Estimated by a model fitted to DFT

Compound & Theory & Remark & Ideal work of separation [J m-2] \\
\hline
TiSi$_{2}$(021) [Cmcm]/orthorhombic P$_{2}$O$_{5}$(100) junction & surrogate r²SCAN+rVV10 & this method failed a lab check: work of separation & 0.25 \\
hexagonal NbSi$_{2}$(0001)/rhombohedral InSe(0001) junction & surrogate r²SCAN+rVV10 & this method failed a lab check: work of separation & 0.74 \\
Mo-terminated Mo$_{3}$Si(110) covered by Sr(111) & surrogate r²SCAN+rVV10 & this method has passed no lab check, and failed one on pairs that react & 2.26 \\
trigonal BaMg$_{2}$P$_{2}$(10$\bar{1}$1)/hexagonal BaAgP(10$\bar{1}$0) junction & surrogate r²SCAN+rVV10 & - & 0.8 \\
tetragonal Nb$_{5}$Si$_{3}$(100)/WC-type MoP(10$\bar{1}$0) junction & surrogate r²SCAN+rVV10 & - & 3.64 \\
Fm-3m NaBr(110) on P21/m TiS3(001) & surrogate r²SCAN+rVV10 & - & 0.24 \\
Pd(111) on Pd2Si(11−21) (Fe2P structure) & surrogate r²SCAN+rVV10 & this method has passed no lab check, and failed one on pairs that react & 3.85 \\
CaF$_{2}$(111) covered by Zr(0001) & surrogate r²SCAN+rVV10 & this method failed a lab check: a work of adhesion's change between two substrates & 0.78 \\
orthorhombic AlInN$_{2}$(100) [wurtzite (11-20)]/tetragonal HfO$_{2}$(001) junction & surrogate r²SCAN+rVV10 & - & 2.11 \\
scheelite-type SrZnF$_{4}$(001)/kesterite Cu$_{2}$ZnSnS$_{4}$(001) junction & surrogate r²SCAN+rVV10 & - & 0.75 \\
Pm-3m LaMg(100) on F-43m GaSb(100) & surrogate r²SCAN+rVV10 & this method failed a lab check: work of separation & 2.51 \\
hexagonal Ru(10$\bar{1}$0)/trigonal IrGe$_{4}$(0001) junction & surrogate r²SCAN+rVV10 & - & 3.79 \\